Neural-network predictions for known or invented materials (not simulated directly).

Calculations on Y2MgSe4 in Fd-3m with ML-DD-r2SCANH with spin-orbit coupling yield a minimum direct energy gap less the fundamental gap with the dielectric-dependent hybrid DD-r²SCANH of 0.000 eV. With ML-DD-r2SCANH with spin-orbit coupling, we obtain for Cd2TeS in P-4m2 a minimum direct energy gap less the fundamental gap with the dielectric-dependent hybrid DD-r²SCANH of 0.001 eV. With ML-DD-r2SCANH with spin-orbit coupling, we obtain for Mg₃Ti₂O₇ in Cmc2₁ a minimum direct energy gap less the fundamental gap with the dielectric-dependent hybrid DD-r²SCANH of 0.028 eV. Calculations on In6AsP5 in Cm with ML-DD-r2SCANH with spin-orbit coupling yield a minimum direct energy gap less the fundamental gap with the dielectric-dependent hybrid DD-r²SCANH of 0.000 eV. With ML-DD-r2SCANH with spin-orbit coupling, we obtain for As₂(SeO₃)₃ in P2₁/c a minimum direct energy gap less the fundamental gap with the dielectric-dependent hybrid DD-r²SCANH of 0.050 eV. Calculations on KSnH3 in I4/mmm with ML-DD-r2SCANH with spin-orbit coupling yield a minimum direct energy gap less the fundamental gap with the dielectric-dependent hybrid DD-r²SCANH of 0.031 eV. Calculations on RbNbO₃ in P2₁/c with ML-DD-r2SCANH with spin-orbit coupling yield a minimum direct energy gap less the fundamental gap with the dielectric-dependent hybrid DD-r²SCANH of 0.028 eV. Calculations on Rb₂MgGeTe₂Se₂ in P4̄2₁m with ML-DD-r2SCANH with spin-orbit coupling yield a minimum direct energy gap less the fundamental gap with the dielectric-dependent hybrid DD-r²SCANH of 0.109 eV. Calculations on Zn₅Al₂S₈ in I4̄m2 with ML-DD-r2SCANH with spin-orbit coupling yield a minimum direct energy gap less the fundamental gap with the dielectric-dependent hybrid DD-r²SCANH of 0.003 eV. With ML-DD-r2SCANH with spin-orbit coupling, we obtain for Ca₁₂Bi₇Mn₁₂SbO₄₈ in R3̄ a minimum direct energy gap less the fundamental gap with the dielectric-dependent hybrid DD-r²SCANH of 0.078 eV. Calculations on Cs₃K₃YGaO₆ in P2₁/c with ML-DD-r2SCANH with spin-orbit coupling yield a minimum direct energy gap less the fundamental gap with the dielectric-dependent hybrid DD-r²SCANH of 0.018 eV. With ML-DD-r2SCANH, we obtain for VBO₄ in I4̄ a minimum direct energy gap less the fundamental gap with the dielectric-dependent hybrid DD-r²SCANH of 0.082 eV. With ML-DD-r2SCANH with spin-orbit coupling, we obtain for Na₂CdSiTe₃Se in Cm a minimum direct energy gap less the fundamental gap with the dielectric-dependent hybrid DD-r²SCANH of 0.057 eV. Calculations on In₃P₆N₁₃ in R3m with ML-DD-r2SCANH with spin-orbit coupling yield a minimum direct energy gap less the fundamental gap with the dielectric-dependent hybrid DD-r²SCANH of 0.058 eV. Calculations on FeAs2 in Pnnm with ML-DD-r2SCANH with spin-orbit coupling yield a minimum direct energy gap less the fundamental gap with the dielectric-dependent hybrid DD-r²SCANH of 0.244 eV. With ML-DD-r2SCANH, we obtain for NaCa₂ScO₄ in I4/mmm a minimum direct energy gap less the fundamental gap with the dielectric-dependent hybrid DD-r²SCANH of 0.024 eV. With ML-DD-r2SCANH, we obtain for Sc₂Ti₃O₉ in C2/m a minimum direct energy gap less the fundamental gap with the dielectric-dependent hybrid DD-r²SCANH of 0.081 eV. Calculations on AgCoS₂ in P2₁/m with ML-DD-r2SCANH with spin-orbit coupling yield a minimum direct energy gap less the fundamental gap with the dielectric-dependent hybrid DD-r²SCANH of 0.607 eV. Calculations on Tb₂Ac₄S₆Se₃ in Fmmm with ML-DD-r2SCANH with spin-orbit coupling (remark: 4f levels left out) yield a minimum direct energy gap less the fundamental gap with the dielectric-dependent hybrid DD-r²SCANH of 0.014 eV. Calculations on PtSO in C2 with ML-DD-r2SCANH with spin-orbit coupling yield a minimum direct energy gap less the fundamental gap with the dielectric-dependent hybrid DD-r²SCANH of 0.358 eV. Calculations on ordered Cd₀.₂₅Zn₀.₇₅Te in P3̄ with ML-DD-r2SCANH with spin-orbit coupling yield a minimum direct energy gap less the fundamental gap with the dielectric-dependent hybrid DD-r²SCANH of 0.003 eV. Calculations on Mg3Ti4Ni3O14 in P-1 with ML-DD-r2SCANH with spin-orbit coupling yield a minimum direct energy gap less the fundamental gap with the dielectric-dependent hybrid DD-r²SCANH of 0.040 eV. Calculations on Na₂ZrMoO₆ in P2₁/c with ML-DD-r2SCANH with spin-orbit coupling yield a minimum direct energy gap less the fundamental gap with the dielectric-dependent hybrid DD-r²SCANH of 0.013 eV.